Estimated by a model fitted to DFT

When Im-3m Ta(110) on C2/m Nb2Se(001) is calculated with surrogate r²SCAN+rVV10, the work of separation W$_{sep}$ is 3.01 J m⁻². When Cmcm ScGe(111) on Pbam Ru5Si3(010) is calculated with surrogate r²SCAN+rVV10, the work of separation W$_{sep}$ is 3.06 J m⁻². When Pnnm nickel diantimonide (110) grown on P$\bar{3}$m1 CaZn$_2$As$_2$(10$\bar{1}$1) is calculated with surrogate r²SCAN+rVV10 (remark: this method failed a lab check: work of separation), the work of separation W$_{sep}$ is 0.91 J m⁻². We ran surrogate r²SCAN+rVV10 on P6$_3$/mmc strontium(0001) grown on Pm$\bar{3}$n Nb$_3$Au(100) and found that its work of separation W$_{sep}$ is 2.17 J m⁻². We ran surrogate r²SCAN+rVV10 on R$\bar{3}$m diyttrium carbide (0001) grown on Fm$\bar{3}$m strontium sulfide (100) (remark: this method failed a lab check: work of separation) and found that its work of separation W$_{sep}$ is 0.62 J m⁻². We ran surrogate r²SCAN+rVV10 on Ccce AuSn$_4$(010) grown on Fd$\bar{3}$m HfW$_2$(111) and found that its work of separation W$_{sep}$ is 3.67 J m⁻². We ran surrogate r²SCAN+rVV10 on Fm$\bar{3}$m barium oxide (100) grown on P2$_1$/m yttrium sulfide (10$\bar{1}$) and found that its work of separation W$_{sep}$ is 0.83 J m⁻². When Fd$\bar{3}$m ZrW$_2$(110) grown on Fd$\bar{3}$m calcium pyrotantalate (110) is calculated with surrogate r²SCAN+rVV10 (remark: this method failed a lab check: work of separation), the work of separation W$_{sep}$ is 1.84 J m⁻². We ran surrogate r²SCAN+rVV10 on CuAu(101) on silica(0001) (quartz type) (remark: this method failed a lab check: a work of adhesion's change between two substrates) and found that its work of separation W$_{sep}$ is 0.38 J m⁻². We ran surrogate r²SCAN+rVV10 on cobalt(0001) on tugarinovite-type tungsten dioxide (111) (remark: this method has passed no lab check, and failed one on pairs that react) and found that its work of separation W$_{sep}$ is 2.17 J m⁻². When Im$\bar{3}$m potassium(100) grown on Pnma calcium titanate (100) is calculated with surrogate r²SCAN+rVV10 (remark: this method failed a lab check: work of separation), the work of separation W$_{sep}$ is 0.75 J m⁻². When I4/mcm Ta$_2$Ni(110) grown on P6$_3$/mmc AuSn(10$\bar{1}$0) is calculated with surrogate r²SCAN+rVV10, the work of separation W$_{sep}$ is 3.54 J m⁻². When Pm$\bar{3}$m TaIr$_3$(111) grown on P6$_3$/mmc technetium(0001) is calculated with surrogate r²SCAN+rVV10, the work of separation W$_{sep}$ is 6.06 J m⁻². When Pm$\bar{3}$m LaPb$_3$(100) grown on P$\bar{6}$m2 tantalum nitride (11$\bar{2}$0) is calculated with surrogate r²SCAN+rVV10, the work of separation W$_{sep}$ is 2.62 J m⁻². When Pca2$_1$ cobalt sulfarsenide (010) grown on P6$_3$mc lead iodide (0001) is calculated with surrogate r²SCAN+rVV10, the work of separation W$_{sep}$ is 0.26 J m⁻². We ran surrogate r²SCAN+rVV10 on I4/mcm Mo$_5$Ge$_3$(110) grown on P$\bar{3}$m1 barium magnesium niobate (11$\bar{2}$0) (remark: this method failed a lab check: work of separation) and found that its work of separation W$_{sep}$ is 1.31 J m⁻².